Estimates, from a fitted model

# ML-estimated c-axis lattice constant [angstroms]; ML-estimated fusion temperature [K]; ML-estimated bulk modulus [GPa]; ML-estimated volume per atom [Å³ per atom]; ML-estimated Debye temperature Θ_D [K]
K₃MnF₇ (P4/mbm, no. 127): 6.32 888 31.8 15.6 291
K₂Mo₆Se₆ (P6₃/m, no. 176): 4.756 1263 34.2 23 202
Ga₂Te (I4/mcm, no. 140): 9.62 712 38.1 25 206
MnPtPb (P-62c, no. 190): 5.66 1158 91 19.9 169
I-4 SrCd4Se5: 9.17 1414 47.0 28 183
TlGa(CN)₄ (I4₁/a, no. 88): 10.78 436 12.6 20 155
Nd₃Co₂₉Si₄Ni₁₀ (P4/nmm, no. 129): 7.43 1513 166 12.3 398
P31c K2CdI4: 10.97 677 10.2 43 106
Sr₂CBrN₂ (R-3m, no. 166): 22.51 1348 45.8 22 232
Sr₃MnSb₂O₉ (P6₃/mmc, no. 194): 11.28 1839 131 13.3 409
As₂H₁₅C₆N₃O (P-3, no. 147): 7.48 357 11.3 9.8 276
Lu₀.₂₅Tb₀.₇₅VO₄ (I4₁/amd, no. 141): 6.25 2019 131 13.4 413
CeAlSi₀.₃₄Ge₀.₆₆ (I4₁md, no. 109): 15.68 1702 83 22 382
K(NiP)₂ (I4/mmm, no. 139): 13.20 1238 45.4 18.5 282
Y₀.₂₅Dy₀.₇₅ (P6₃/mmc, no. 194): 7.95 1563 39.9 32 186
P63/mmc NiSe0.02Te0.98: 6.18 1287 89 18.2 261